Machine-learning estimates, not calculations

compound, theory, remark, work of separation [J/m²]
Ti-terminated Ti2AlN(0001) (211 MAX type) covered by W(110), estimated r2SCAN+rVV10, "this method has passed no lab check, and failed one on pairs that react", 6.2
TlF(100)/RbCl(100), estimated r2SCAN+rVV10, -, 0.2
Os(10-11)/NbAs(001), estimated r2SCAN+rVV10, -, 5.7
NbAs2(20-1)/PdGe(111), estimated r2SCAN+rVV10, -, 2.2
Hf3Ge(100)/TbHg(100), estimated r2SCAN+rVV10, -, 3.3
Rh(111)/Ta3B2(111), estimated r2SCAN+rVV10, -, 5.4
P42/mnm MoO2(100) on Pna21 ZnSiN2(010), estimated r2SCAN+rVV10, this method failed a lab check: work of separation, 1.9
P4/nmm LaOBr(001) on R-3 CaPdF6(11-20), estimated r2SCAN+rVV10, -, 0.5